Estimates for ideal, clean interfaces

Task: estimate the ML-predicted r2SCAN+rVV10 result for BaO(100)/AgScSe₂(101̄2).
Answer: work of separation (WoS) 0.88 J m-2

Task: estimate the ML-predicted r2SCAN+rVV10 result for LiBr(100)/Zn₂V₂O₇(110).
Answer: work of separation (WoS) 0.54 J m-2

Q: What does ML-predicted r2SCAN+rVV10 give for LaTe(100)/Nb₃Au(100)?
A: The work of separation (WoS) is 1.83 J m-2.

Q: What does ML-predicted r2SCAN+rVV10 give for Pt(100)/Zr₅Si₃(0001)?
A: The work of separation (WoS) is 5.8 J m-2.

Task: estimate the ML-predicted r2SCAN+rVV10 result for YTaO₄(001)/NaRhO₂(0001).
Answer: work of separation (WoS) 0.81 J m-2

Task: estimate the ML-predicted r2SCAN+rVV10 result for ScPt₃(110)/cubic La₂O₃(110) (remark: this method failed a lab check: work of separation).
Answer: work of separation (WoS) 2.01 J m-2

Q: What does ML-predicted r2SCAN+rVV10 give for CuTe(001)/CeO₂(111) (remark: this method failed a lab check: work of separation)?
A: The work of separation (WoS) is 0.34 J m-2.

Q: What does ML-predicted r2SCAN+rVV10 give for CrB₄(101)/ScPt₃(100)?
A: The work of separation (WoS) is 4.37 J m-2.

Task: estimate the ML-predicted r2SCAN+rVV10 result for Cmcm ScSi(010) on R3c BiAlO3(11-20) (remark: this method failed a lab check: work of separation).
Answer: work of separation (WoS) 2.76 J m-2

Q: What does ML-predicted r2SCAN+rVV10 give for YH₂(111)/Sr₂NBr(101̄4) (remark: this method failed a lab check: work of separation)?
A: The work of separation (WoS) is 0.5 J m-2.

Task: estimate the ML-predicted r2SCAN+rVV10 result for P4/nmm Ta2Se(001) on R-3m PtCoO2(01-12).
Answer: work of separation (WoS) 0.68 J m-2

Task: estimate the ML-predicted r2SCAN+rVV10 result for Pnma SrRuO3(010) on I-42d MgGeP2(001) (remark: this method failed a lab check: work of separation).
Answer: work of separation (WoS) 2.39 J m-2